formula	space group	system	theory	remark	result
Sb2Se3 (100) [Pnma]/Ta3N5 (110) [Cmcm] junction	-	-	ML-r2SCAN+rVV10	this method failed a lab check	work of separation W_sep 0.49 J m-2
Ca3SnSe4	P4/mmm	at 300 K	ML-r2SCAN+rVV10	-	phonon thermal conductivity of the isotopically pure crystal 4.0 W/(m K)
TaIr2	Pnma	(013)-oriented surface	ML-RPBE	-	E_ads(H) from RPBE -0.56 eV
Au (001) on TiAl-terminated antiperovskite-structured Ti3AlC (001)	-	-	ML-r2SCAN+rVV10	this method failed a lab check	work of separation W_sep 3.42 J m-2
Sr4Co3F14	P-62m	(10-10)-oriented surface, from the bulk band edges	ML-DFT-HSE06	-	ionisation energy 6.57 eV
Al3Sc (111) on wurtzite-structured AlN (10−10)	-	-	ML-r2SCAN+rVV10	this method failed a lab check	work of separation W_sep 2.14 J m-2
Al2O3 with an Al3Be overlayer, with 4.5 interfacial O atoms per nm²	-	-	ML-DFT-r2SCAN	a learned potential made the glass; this method failed a lab check	eWF 3.48 eV
InxGa1−xP (x = 0.0625)/AlP heterojunction on a (001) AlAs0.125P0.875 substrate	-	-	ML-HSE06+SOC	this method failed a lab check	VBM of In0.0625Ga0.9375P relative to AlP 0.63 eV
Ni(Si) alloy at 550 K	-	-	ML-DFT-r2SCAN	-	free energy of solute segregation to grain boundaries -0.41 eV
Ba2BiScO5	Cmc2_1	-	ML-DFT-r2SCAN	-	effective mass of electrons 0.91 m_e
TeLaC4	C2/m	-	ML-DFT-r2SCAN	-	intraband plasma frequency 4.48 eV
Al2O3 with an Ag3Sb overlayer	-	-	ML-DFT-r2SCAN	a learned potential made the glass; this method failed a lab check	eWF 4.28 eV